Output of a DFT surrogate for materials that may not exist (not first-principles results):

With ML-r²SCAN, we obtain for the ZnO(000-1)/HfRh interface an interfacial energy σ of -3.43 J/m2. With ML-r²SCAN, we obtain for Pd2P (Cmc21) a room-temperature resistivity of 86 micro-ohm cm.